Machine-learning estimates, not calculations

Crystal & Method & Remark & Work of separation (WoS) [J m-2] \\
\hline
Ru (10$\bar{1}$0) (P6$_{3}$/mmc) with a Ti$_{2}$C (100) (Fd$\bar{3}$m) overlayer & surrogate r²SCAN+rVV10 & - & 4.54 \\
FeSi$_{2}$ (110) (Cmce) with a Cd (0001) (P6$_{3}$/mmc) overlayer & surrogate r²SCAN+rVV10 & this method failed a lab check: work of separation & 1.49 \\
MoTe$_{2}$ (0001) (P6$_{3}$/mmc) with a NbRu (110) (P4/mmm) overlayer & surrogate r²SCAN+rVV10 & this method failed a lab check: work of separation & 1.53 \\
Pm-3m LaZn(110) on I4/mmm Ca4P2O(001) & surrogate r²SCAN+rVV10 & this method failed a lab check: work of separation & 1 \\
Fd-3m TiW(110) [bcc (110)] on R-3m Ti8C5(01-12) & surrogate r²SCAN+rVV10 & - & 3.88 \\
BaTe$_{2}$ (112) (I4/mcm) with a C (100) (Fd$\bar{3}$m) overlayer & surrogate r²SCAN+rVV10 & - & 1.89 \\
SrPd$_{2}$ (110) (Fd$\bar{3}$m) with a WC (11$\bar{2}$0) (P$\bar{6}$m2) overlayer & surrogate r²SCAN+rVV10 & - & 3.1 \\
W (100) (Pm$\bar{3}$n) with a VH$_{2}$ (110) (Fm$\bar{3}$m) overlayer & surrogate r²SCAN+rVV10 & - & 4.32 \\
Pt$_{3}$Si (10$\bar{1}$) (C2/m) with a Pm (0001) (P6$_{3}$/mmc) overlayer & surrogate r²SCAN+rVV10 & - & 3.76 \\
PrHg (110) (Pm$\bar{3}$m) with a TaB (010) (Cmcm) overlayer & surrogate r²SCAN+rVV10 & - & 3.17 \\
SiO$_{2}$ (101) (P4$_{1}$2$_{1}$2) with an YPd$_{3}$ (111) (Pm$\bar{3}$m) overlayer & surrogate r²SCAN+rVV10 & this method failed a lab check: work of separation & 2.55 \\
Na (100) (Im$\bar{3}$m) with a FeNi$_{3}$ (110) (Pm$\bar{3}$m) overlayer & surrogate r²SCAN+rVV10 & - & 1.45 \\